Surrogate-model predictions

{"formula": "Hf2S(0001)/TlInS2(0001)", "xc": "surrogate r2SCAN+rVV10", "remark": "this method failed a lab check: work of separation", "interface separation energy [J/m²]": 0.83}
{"formula": "IrSi(101)/Rb2Se(110)", "xc": "surrogate r2SCAN+rVV10", "remark": "this method failed a lab check: work of separation", "interface separation energy [J/m²]": 0.93}
{"formula": "Pd2Si(11-21)/Pt(111)", "xc": "surrogate r2SCAN+rVV10", "interface separation energy [J/m²]": 3.9}
{"formula": "LaCd(110)/ZrS2(0001)", "xc": "surrogate r2SCAN+rVV10", "remark": "this method failed a lab check: work of separation", "interface separation energy [J/m²]": 1.66}
{"formula": "Co(0001)/orthorhombic perovskite-structured NaTaO3(001)", "xc": "surrogate r2SCAN+rVV10", "remark": "this method failed a lab check: a work of adhesion's change between two substrates", "work of interfacial separation per unit area [J/m²]": 1.27}
{"formula": "Ca(111)/spinel-structured ZnAl2O4(001)", "xc": "surrogate r2SCAN+rVV10", "remark": "this method failed a lab check: a work of adhesion's change between two substrates", "work of interfacial separation per unit area [J/m²]": 1.62}
{"formula": "CoSn(10-10)/CdO(100)", "xc": "surrogate r2SCAN+rVV10", "remark": "this method failed a lab check: work of separation", "interface separation energy [J/m²]": 1.42}
{"formula": "Cr3C(011)/Mg(0001)", "xc": "surrogate r2SCAN+rVV10", "interface separation energy [J/m²]": 2.8}
{"formula": "NdGaO3(110)/ZnF2(101)", "xc": "surrogate r2SCAN+rVV10", "interface separation energy [J/m²]": 1.54}
{"formula": "TiGa3(112)/Nb3Au(100)", "xc": "surrogate r2SCAN+rVV10", "interface separation energy [J/m²]": 3.75}
{"formula": "Cu(100)/MnAl(001)", "xc": "surrogate r2SCAN+rVV10", "interface separation energy [J/m²]": 3.16}
{"formula": "Ru7B3(10-10)/Ba2ZnSb2(010)", "xc": "surrogate r2SCAN+rVV10", "remark": "this method failed a lab check: work of separation", "interface separation energy [J/m²]": 1.8}
{"formula": "LaS(100)/Cu2CdGeTe4(001)", "xc": "surrogate r2SCAN+rVV10", "remark": "this method failed a lab check: work of separation", "interface separation energy [J/m²]": 1.25}
{"formula": "Tb(0001)/AlN(10-10)", "xc": "surrogate r2SCAN+rVV10", "remark": "this method failed a lab check: work of separation", "interface separation energy [J/m²]": 2.53}
{"formula": "MoN(11-20)/Hf3Al3C5(0001)", "xc": "surrogate r2SCAN+rVV10", "interface separation energy [J/m²]": 3.52}
{"formula": "Ir(100)/Pd(111)", "xc": "surrogate r2SCAN+rVV10", "interface separation energy [J/m²]": 4.7}
{"formula": "Cu(111)/GdScO3(110)", "xc": "surrogate r2SCAN+rVV10", "remark": "this method failed a lab check: work of separation", "interface separation energy [J/m²]": 1.1}
{"formula": "CrGeTe3(0001)/Rb2SnCl6(111)", "xc": "surrogate r2SCAN+rVV10", "interface separation energy [J/m²]": 0.25}
{"formula": "WP2(111)/hexagonal Si3N4(10-10)", "xc": "surrogate r2SCAN+rVV10", "remark": "this method failed a lab check: work of separation", "interface separation energy [J/m²]": 2.24}
{"formula": "Ti3SiC2(0001)/AlNbO4(001)", "xc": "surrogate r2SCAN+rVV10", "remark": "this method failed a lab check: work of separation", "interface separation energy [J/m²]": 2.36}
{"formula": "RhSi(100)/LaCd(110)", "xc": "surrogate r2SCAN+rVV10", "interface separation energy [J/m²]": 2.56}
{"formula": "Tl(0001) on WSi2(101) (molybdenum disilicide structure)", "xc": "surrogate r2SCAN+rVV10", "remark": "this method has passed no lab check, and failed one on pairs that react", "work of interfacial separation per unit area [J/m²]": 1.45}
{"formula": "body-centered cubic W(111)/NbC(100)", "xc": "surrogate r2SCAN+rVV10", "interface separation energy [J/m²]": 3.51}
{"formula": "PbSe(111)/BeSe(111)A", "xc": "surrogate r2SCAN+rVV10", "interface separation energy [J/m²]": 0.44}
{"formula": "LaS(100)/hexagonal CdSe(10-10)", "xc": "surrogate r2SCAN+rVV10", "remark": "this method failed a lab check: work of separation", "interface separation energy [J/m²]": 0.9}
{"formula": "LaZn(110)/ferroelectric orthorhombic HfO2(100)", "xc": "surrogate r2SCAN+rVV10", "remark": "this method failed a lab check: work of separation", "interface separation energy [J/m²]": 1.67}
{"formula": "Ta5Ge3(110)/K2Te(111)", "xc": "surrogate r2SCAN+rVV10", "remark": "this method failed a lab check: work of separation", "interface separation energy [J/m²]": 0.76}
{"formula": "Ir3Ge7(110)/KSmS2(10-14)", "xc": "surrogate r2SCAN+rVV10", "remark": "this method failed a lab check: work of separation", "interface separation energy [J/m²]": 0.87}
{"formula": "CuFeO2(01-12)/MoSe2(0001)", "xc": "surrogate r2SCAN+rVV10", "interface separation energy [J/m²]": 0.48}
{"formula": "Rh(100)/MgSiAs2(001)", "xc": "surrogate r2SCAN+rVV10", "remark": "this method failed a lab check: work of separation", "interface separation energy [J/m²]": 3.51}
{"formula": "Fm-3m TaN(100) on Cmcm VB(010)", "xc": "surrogate r2SCAN+rVV10", "interface separation energy [J/m²]": 5.99}
{"formula": "HfMo2(100)/YAg(110)", "xc": "surrogate r2SCAN+rVV10", "interface separation energy [J/m²]": 3.28}